ML-r²SCAN+rVV10 predicts that a-Ta0.8Nb0.2O2.5 (remark: a learned potential made the glass) has an average cation coordination number of 5.62.

ML-r²SCAN+rVV10 gives amorphous silicon aluminum yttrium boron oxynitride (Al/(Si+Al+Y+B) = 0.26, Y/(Si+Al+Y+B) = 0.14, B/(Si+Al+Y+B) = 0.06, N/(N+O) = 0.76) (remark: a learned potential made the glass) an average cation coordination number of 4.30.

ML-r²SCAN+rVV10 gives a-Ga0.47Mg0.42Zn0.11O1.235 (remark: a learned potential made the glass) an average cation coordination number of 4.54.

ML-r²SCAN+rVV10 predicts that amorphous Al82Fe18 oxide (remark: a learned potential made the glass) has an average cation coordination number of 4.67.

ML-r²SCAN+rVV10 gives amorphous Ge58Zr37Ba5 oxide (remark: a learned potential made the glass) an average cation coordination number of 5.23.

ML-r²SCAN+rVV10 predicts that a-Hf0.62Ca0.24Ge0.14O1.76 (remark: a learned potential made the glass) has an average cation coordination number of 6.01.

ML-r²SCAN+rVV10 gives amorphous silicon boron oxynitride (B/(Si+B) = 0.4, N/(N+O) = 0.72) (remark: a learned potential made the glass) an average cation coordination number of 3.60.

ML-r²SCAN+rVV10 predicts that amorphous Al83Mg17 oxynitride with 21% N (remark: a learned potential made the glass) has an average cation coordination number of 4.37.

ML-r²SCAN+rVV10 gives amorphous (SnO2)0.533(SiO2)0.256(ZnO)0.185(In2O3)0.026 (remark: a learned potential made the glass) an average cation coordination number of 5.09.

ML-r²SCAN+rVV10 gives a-Ta0.79Mg0.11Sr0.1O2.19 (remark: a learned potential made the glass) an average cation coordination number of 5.82.

ML-r²SCAN+rVV10 predicts that amorphous Si51W49 oxide (remark: a learned potential made the glass) has an average cation coordination number of 4.53.

ML-r²SCAN+rVV10 predicts that a-Hf0.65Nb0.26Sc0.06Zr0.03O2.1 (remark: a learned potential made the glass) has an average cation coordination number of 6.30.

ML-r²SCAN+rVV10 gives a-Pb0.41Si0.31La0.28O1.45 (remark: a learned potential made the glass) an average cation coordination number of 5.04.

ML-r²SCAN+rVV10 gives a-La0.47Zr0.22Hf0.19Ta0.12O1.825 (remark: a learned potential made the glass) an average cation coordination number of 6.62.

ML-r²SCAN+rVV10 predicts that amorphous W94Ba6 oxynitride with 38% N (remark: a learned potential made the glass) has an average cation coordination number of 5.22.

ML-r²SCAN+rVV10 predicts that amorphous Al49Y30Fe16Sc5 oxide (remark: a learned potential made the glass) has an average cation coordination number of 5.23.

ML-r²SCAN+rVV10 predicts that amorphous aluminum magnesium oxynitride (Mg/(Al+Mg) = 0.13, N/(N+O) = 0.2) (remark: a learned potential made the glass) has an average cation coordination number of 4.38.

ML-r²SCAN+rVV10 predicts that a-W0.3Hf0.26Zn0.27Ga0.17O1.945 (remark: a learned potential made the glass) has an average cation coordination number of 5.11.

ML-r²SCAN+rVV10 predicts that a-Mg0.37Si0.34W0.29O1.92 (remark: a learned potential made the glass) has an average cation coordination number of 4.61.

ML-r²SCAN+rVV10 gives amorphous Si86Mo14 oxide (remark: a learned potential made the glass) an average cation coordination number of 4.17.

ML-r²SCAN+rVV10 predicts that a-Sn0.5Ga0.41Mg0.09O1.705 (remark: a learned potential made the glass) has an average cation coordination number of 5.35.

ML-r²SCAN+rVV10 gives amorphous Ba77Li15Hf8 oxide (remark: a learned potential made the glass) an average cation coordination number of 5.48.

ML-r²SCAN+rVV10 predicts that a-Hf0.84Ta0.16O2.08 (remark: a learned potential made the glass) has an average cation coordination number of 6.38.

ML-r²SCAN+rVV10 predicts that a-Zn0.72Zr0.28O1.28 (remark: a learned potential made the glass) has an average cation coordination number of 4.76.

ML-r²SCAN+rVV10 gives amorphous Al31B29Mg25Si15 oxide (remark: a learned potential made the glass) an average cation coordination number of 4.09.

ML-r²SCAN+rVV10 predicts that a-Ga0.6Hf0.23Ti0.17O1.7 (remark: a learned potential made the glass) has an average cation coordination number of 5.16.

ML-r²SCAN+rVV10 gives amorphous Al75Si19Sr6 oxide (remark: a learned potential made the glass) an average cation coordination number of 4.58.

ML-r²SCAN+rVV10 predicts that amorphous lanthanum oxynitride (N/(N+O) = 0.48) (remark: a learned potential made the glass) has an average cation coordination number of 5.30.

ML-r²SCAN+rVV10 gives amorphous As57Ge24In19 oxide (remark: a learned potential made the glass) an average cation coordination number of 4.58.

ML-r²SCAN+rVV10 predicts that a-Ta0.81Mg0.19O2.21 (remark: a learned potential made the glass) has an average cation coordination number of 5.58.

ML-r²SCAN+rVV10 predicts that a-Zr0.62Hf0.23Al0.15O1.925 (remark: a learned potential made the glass) has an average cation coordination number of 6.25.

ML-r²SCAN+rVV10 gives amorphous Se63W37 oxide (remark: a learned potential made the glass) an average cation coordination number of 4.56.